A fitted model's guesses for possibly hypothetical materials

Formula & Symmetry & Method & Transverse sound speed [km/s] \\
\hline
Pd5Ga3 & Pbam & ML-DFT (r2SCAN) & 2.0 \\
KLaPdSi$_{3}$ & Fmmm & ML-DFT (r2SCAN) & 2.9 \\
Pr$_{2}$Te$_{3}$O$_{12}$ & Pbcn & ML-DFT (r2SCAN) & 2.8 \\
Ti$_{6}$CoZn$_{5}$ & Cmmm & ML-DFT (r2SCAN) & 3.0 \\
Ti$_{2}$Sn$_{2}$Pd$_{6}$Au$_{7}$ & I4 & ML-DFT (r2SCAN) & 1.6 \\
MgGaP & P4/nmm & ML-DFT (r2SCAN) & 3.1 \\
Ba$_{2}$Pd$_{2}$Au & Immm & ML-DFT (r2SCAN) & 1.4 \\
Na$_{6}$GaS$_{3}$ & P$\bar{1}$ & ML-DFT (r2SCAN) & 2.4 \\